Learned estimates of DFT results for possibly hypothetical materials

crystal & symmetry & theory & result \\
\hline
Fe4 Ga1 Si5 & C2/m & ML-r²SCAN & states at the Fermi level 0.32 per eV per atom \\
As1 Bi1 S1 Se2 & R3m & ML-r2SCAN+rVV10 & mean sound speed 2.1 km/s \\